A fitted model's guesses for materials that may not exist (not first-principles results):

compound & space group & system & functional & remark & result \\
\hline
amorphous Si93Sc7 oxynitride with 21% N & - & - & an ML model of a learned potential & - & mass density 2.50 g/cm3 \\
BiCuW$_2$O$_8$(111) surface & P-1 & from the bulk band edges & ML-DFT-r2SCAN & - & VBM depth below vacuum 5.49 eV \\
ScCr$_3$Te$_6$ & P-31c & - & ML-r2SCAN+rVV10 & - & formation enthalpy -0.66 eV per atom \\
Al$_2$O$_3$/SiO$_2$-doped BaO glass (3.1 mol% Al$_2$O$_3$ and 2.1 mol% SiO$_2$) & - & - & ML-r2SCAN+rVV10 & a learned potential made the glass & E 38.4 GPa \\
Ba$_6$Ta$_4$Mn$_3$S$_{22}$ & P-6 & at 300 kelvin & ML-r2SCAN+rVV10 & - & lattice thermal conductivity κ$_{pure}$ of isotopically pure material 1.64 W/mK \\
Li$_9$Ca$_{10}$Mg$_6$ & P-62m & - & ML-DFT-HSE06 & - & estimated E$_{gap}$ 0.00 eV \\
MnAl$_{16}$Fe$_6$Co & P-6m2 & - & ML-DFT-r2SCAN & - & K$_0$ 119 GPa \\
Mg$_7$GeN$_6$ & I2$_1$2$_1$2$_1$ & - & ML-DFT-r2SCAN & without LO-TO splitting & highest-frequency Γ mode without LO–TO splitting 724 cm-1 \\
Rh(111) on TiO2-ended BaTiO3(001) (cubic perovskite structure) & - & - & ML-r2SCAN+rVV10 with HSE06 band edges & - & Schottky barrier height for electrons 0.33 eV \\
In0.5Al0.0625Ga0.4375As/Cd0.3125Mg0.6875S0.4375Se0.5625 on InP(001) & - & - & ML-HSE06 with spin–orbit coupling & this method failed a lab check & VBO (In$_{0.5}$Al$_{0.0625}$Ga$_{0.4375}$As − Cd$_{0.3125}$Mg$_{0.6875}$S$_{0.4375}$Se$_{0.5625}$) 1.61 eV \\
InP(110) (F-43m)/HoS(100) (Fm-3m) & - & - & ML-r2SCAN+rVV10 & this method failed a lab check & work of separation per unit area 1.25 J m⁻² \\
V9W2 & C2/m & - & ML-DFT-r2SCAN & - & modulus of elasticity in shear 45.0 GPa \\